Output of a DFT surrogate for possibly hypothetical materials (not first-principles results):

[ML-r2SCAN+rVV10 and HSE06] Si2Te2SeS (space group C2, monoclinic): high-frequency relative permittivity = 6.29
[ML-hybrid DFT (HSE06)] CsNiV3O9 (space group P-6c2, hexagonal): high-frequency relative permittivity = 3.45
[ML-DFT (r2SCAN)] La2Ga5CoHg2O14 (space group P-1): r2SCAN high-frequency relative permittivity = 4.49
[ML-hybrid DFT (HSE06)] SrMgSi2F12 (space group Pbam): high-frequency relative permittivity = 1.95
[ML-r2SCAN and r2SCAN+rVV10] Cd2As3I (space group C2/c, monoclinic): high-frequency relative permittivity = 10.2
[ML-r2SCAN+U and HSE06] RaCd2V2O8 (space group I4_1/acd, tetragonal): high-frequency relative permittivity = 3.90
[ML-hybrid DFT (HSE06)] Mn2Be7CdS10 (space group C2/m, monoclinic): high-frequency relative permittivity = 5.33
[ML-hybrid DFT (HSE06)] HgZnPdF6 (space group P-31c, trigonal): high-frequency relative permittivity = 2.76
[ML-PBEsol+U, on the structure from r2SCAN+U] FeHf6NbO16 (space group C2/m, monoclinic): high-frequency relative permittivity = 5.66
[ML-DFT (r2SCAN)] SnTcO4 (space group Amm2, orthorhombic): r2SCAN high-frequency relative permittivity = 6.32
[ML-hybrid DFT (HSE06)] Hf32O15N32 (space group P1): high-frequency relative permittivity = 6.19
[ML-HSE06, on the structure from r2SCAN+rVV10] LiVS2 (space group P6_3/mmc, hexagonal): HSE06 electronic dielectric constant = 10.9